These calculated values have been blurred a little, so none is exact

compound; space group; case; functional; remark; result
diamond cubic Si; -; N_Si–Sb_Si pair; approximate HSE06; -; binding energy E_b (energy cost of separating the pair) for Fermi level in the middle of the gap 0.81 eV
baddeleyite-type HfO2; -; S_O–Zr_Hf pair; approximate HSE06; -; binding energy E_b (energy cost of separating the pair) for neutral pair from neutral constituents -0.15 eV
monoclinic ZrHfO4; Pc; N_O–Y_Zr pair, long-range-ordered alloy; approximate HSE06; -; binding energy E_b (energy cost of separating the pair) for Fermi level in the middle of the gap -0.55 eV
α-Al2O3; -; Zn_Al–Zn_Al pair; approximate HSE06; -; binding energy E_b (energy cost of separating the pair) for (Zn_Al–Zn_Al)²⁺ formed from Zn_Al¹⁺ + Zn_Al¹⁺ -0.14 eV
4H-SiC; P63mc; Al on Si's site next to B on C's site; approximate HSE06; -; binding energy E_b (energy cost of separating the pair) for neutral pair from neutral constituents 1.3 eV
monoclinic Ga2O3; -; Al_Ga–V_O pair; approximate HSE06; -; binding energy E_b (energy cost of separating the pair) for (Al_Ga–V_O)⁰ formed from Al_Ga⁰ + V_O⁰ -0.13 eV
hexagonal BN; -; Be_B–V_B pair; approximate HSE06; "Be_B–v_B(0) can rearrange into a lower defect; Be_B–v_B(0) has rearranged away from the named sites; Be_B–v_B can rearrange into a lower defect; v_B can rearrange into a lower defect"; binding energy E_b (energy cost of separating the pair) for neutral pair from neutral constituents 2.16 eV